# A fitted model's guesses for materials that may not exist (not simulated directly)

crystal	symmetry	case	method	result
trigonal PtS4Ti	P-3m1, #164	-	ML-HSE	predicted band gap 0.9 eV
orthorhombic Ca3O6Sc2	Pmc21, #26	neutral oxygen-site vacancy, oxygen chemical potential at its upper limit	ML-r²SCAN	E_form 6.8 eV